Wherever a method is named below, the value is a machine-learned estimate of what it would give, not a calculation or measurement. Some random noise has been added.

The entry for an interstitial W atom at the interface of LaGe on Si(111) (remark: an idealized interface) records the surrogate DFT-r2SCAN interface segregation energy as -1.3 eV.
Surrogate r2SCAN+rVV10 predicts the work of separation for Ag(001) on Ta-ended TaN(0001) (ε-TaN type) with H at 5.1 atoms per nm² where the two meet (remark: this method has passed no lab check, and failed one on pairs that react) to be 2.5 J/m2.
Checked the surrogate DFT-r2SCAN segregation energy per atom (most stable interface position minus a position inside the semiconductor) for an interstitial Al atom at the Si(110) face beneath a layer of Pt2Si (ThH2 type) (remark: an idealized interface) and got -2.7 eV.
Property: pairing energy for neutral defects (positive means attraction); system: Fe_{i}-Mg_{Si} in diamond cubic Si (#227); surrogate DFT-HSE06 value: 2.30 eV.
The predicted E_bind (neutral pair from neutral constituents, positive = bound) for Te on Ge's site next to interstitial Nb in diamond-cubic Ge (Fd-3m), using surrogate DFT-HSE06, is about 1.1 eV.
The short answer is that the surrogate DFT-r2SCAN relaxed interfacial work of separation for Pb(111) deposited over B at an areal density of 10.0 nm^-2 on ruthenium diboride-type RuB2(110) (remark: not checked against measurements) is 0.80 J/m2.
The work of separation (relaxed separated slabs minus the joined interface, per unit area, with the impurity on its preferred side) for CuAl2-type Ni2B(101) covered first with 6.3e14 S atoms per square centimetre and then with CuZn(110) (remark: this method has passed no lab check, and failed one on pairs that react), according to surrogate r2SCAN+rVV10, is 1.41 J/m2.
The work of adhesion (energy per area to part the interface into relaxed surfaces, leaving the impurity where the energy is lower) obtained with surrogate DFT-r2SCAN for the Cu(111)/rock salt-type TiN(001) boundary decorated with S at an areal density of 5.6 nm^-2 (remark: not checked against measurements) is 0.7 J/m2.
Surrogate DFT-r2SCAN segregation energy (dopant energy at the best interface site minus that inside the semiconductor) for an extra Mo atom between lattice sites at the interface that Ge(111) forms with Zr3Si2 (U3Si2 type) (remark: an idealized interface): -2.9 eV.
Method: surrogate DFT-HSE06; property: neutral-pair binding energy; structure: the 1NN complex of Si at a site normally held by S with As on the S sublattice in 1L-MoS2; value: 0.82 eV.
Here the E$_{b}$ (neutral pair from neutral constituents, isolated defects minus complex) for the complex formed by As substituting for S and C substituting for Zn in zinc-blende ZnS (#216) is given by surrogate DFT-HSE06 as 3.8 eV.
Within the surrogate DFT-HSE06 approximation, the binding energy (positive if they attract) (between neutral defects) for a Re-for-Zn substitution neighboring a Si-for-O substitution in monoclinic IGZO (P2/m, No. 10, atomically ordered alloy) takes the value 2.24 eV.
